WAg$_{32}$V$_{7}$ [P$\bar{3}$m1] was studied in ML-r2SCAN meta-GGA, where its net magnetic moment equals 0.000 μB/atom.